None of the values below was calculated or measured; each is a machine-learned estimate of what the named method would yield. Some random noise has been added.

Here the defect binding energy (pair and separate parts all uncharged, positive means bound) for the first-neighbour pair formed by the F interstitial and interstitial H in ZrSiO4 (I41/amd) is given by ML-predicted HSE06 as about 5.4 eV.
In the case of HfSiO4 (I41/amd) with La substituting for Si sitting right next to an interstitial Al atom, the pair binding strength (energy by which the neutral pair lies below its separate neutral constituents) from ML-predicted HSE06 is about 8.42 eV.
For the first-neighbour pair formed by a single N interstitial and an extra C atom between lattice sites in GaN (P63mc), the ML-predicted HSE06 complex binding energy (sum of the two neutral formation energies minus that of the neutral pair) is about 2.5 eV.
For quartz-type GeO2 in which an empty O lattice site has captured interstitial C, we find the ML-predicted HSE06 binding energy (energy released when two neutral defects form a neutral pair) to be 2.8 eV.
According to ML-predicted HSE06, the pair binding strength (energy by which the neutral pair lies below its separate neutral constituents) for a single P atom replacing Zn and the Te vacancy in adjacent positions in the zinc-blende ZnTe lattice equals 2.4 eV.
The defect-pair binding energy (all species neutral, positive for attraction) that ML-predicted HSE06 assigns to an extra Na atom between lattice sites taken up by the N vacancy in bulk hexagonal BN is 2.92 eV.
Within ML-predicted HSE06, the defect-defect binding energy for a single H interstitial next to one Mo atom in place of a host Ga atom in β-Ga2O3 (remark: all defects neutral) comes to 0.5 eV.
For the association energy (energy released on pairing, with all species neutral) of the Ba-on-Si substitution paired with Al at a site normally held by Zr at nearest-neighbour distance in ZrSiO4 (I41/amd), ML-predicted HSE06 yields 0.7 eV.
The value we adopt for the ML-predicted HSE06 binding energy (cost of moving the two defects far apart, all species neutral) of Al2O3 (R-3c) containing the Te-on-O substitution and interstitial O as nearest neighbours is about 1.2 eV.
This section concerns MoS2 (P63/mmc) with the Sr-on-Mo substitution sitting right next to a single S vacancy, whose binding energy (energy released when two neutral defects form a neutral pair) in ML-predicted HSE06 is about 3.14 eV.
Density functional theory with ML-predicted HSE06 puts the association energy (energy released on pairing, with all species neutral) for the 1NN complex of an interstitial Ag atom with the La_B substitutional defect in zinc-blende BAs at about 1.9 eV.
Within ML-predicted HSE06, the binding energy (neutral pair relative to its separate neutral parts, positive if bound) for a complex of N occupying one As site and substitutional Be on the Ga site at nearest-neighbour separation in InGaAs2 (P-4m2) comes to about 0.25 eV.
With exchange and correlation described by ML-predicted HSE06, the pair binding energy (energy of the isolated neutral defects minus that of the neutral pair) for the O_i defect and the Mn interstitial in adjacent positions in the rock-salt MgO lattice is 5.6 eV.
Note on the nearest-neighbour configuration of the Au_Zr substitutional defect and Pt at an interstitial site in Hf0.5Zr0.5O2 in hafnia's polar orthorhombic form, with Hf and Zr in alternate (001) planes: neutral binding energy (referenced to the two isolated neutral defects, positive if pairing is favoured) with ML-predicted HSE06 is 5.45 eV.
ML-predicted HSE06 puts the neutral complex binding energy for the 1NN complex of Zn occupying one Mo site with a single C adatom in monolayer MoS2 at 1.9 eV.
When Zn at an interstitial site paired with interstitial S at nearest-neighbour distance in SiO2 (P3221) is treated with ML-predicted HSE06, the binding energy (neutral pair relative to its separate neutral parts, positive if bound) is 3.31 eV.
